Approximate values from a learned model for materials that may not exist (not simulated directly).

Pb3Ga3SbSi2O14 [P321] / ML-G0W0 with spin-orbit coupling / estimated band gap 4.8 eV
Sr3RaF8 [I4/mmm, tetragonal] / ML-HSE06 / estimated band gap 8.5 eV
SiI3 [C2/c, monoclinic] / ML-HSE06 / estimated band gap 3.8 eV
ZnGaSe2 [Pmn21, orthorhombic] / ML-HSE06 / estimated band gap 1.6 eV
Rb4V5BrCl10F8 [P-1, triclinic] / ML-HSE06 / estimated band gap 2.7 eV
BiCo2GaO5 [P-1, triclinic] / ML-HSE06 / estimated band gap 2.6 eV
Tm2BeCd3Te4S3 [C2/c, monoclinic] / ML-GW (G0W0 from r²SCAN) (remark: 4f levels left out) / estimated band gap 2.5 eV
Na2ZnZrSi2O7F2 [P-1] / ML-HSE06 / estimated band gap 6.3 eV
Ge10H28BrN5O11S [C2, monoclinic] / ML-HSE06 / estimated band gap 4.2 eV
Sc2TiO5 [P21/c] / ML-HSE06 / estimated band gap 5.0 eV
Mg5HgS6 [C2/m, monoclinic] / ML-evGW0 / estimated band gap 2.9 eV
ZnBeV2ON4 [Cmc21, orthorhombic] / ML-HSE06 / estimated band gap 2.1 eV
Li2CO3 [C2/c, monoclinic] / ML-G0W0 with spin-orbit coupling / estimated band gap 9.4 eV
ordered Rb0.5Li0.5GaTi2O6 [P21/m, monoclinic] / ML-HSE06 / estimated band gap 4.8 eV
ordered Sn0.75Ge0.25S2 [P-4, tetragonal] / ML-HSE06 / estimated band gap 2.8 eV
Ba2Na2Ga3Bi2S10 [P21/c] / ML-HSE06 / estimated band gap 2.1 eV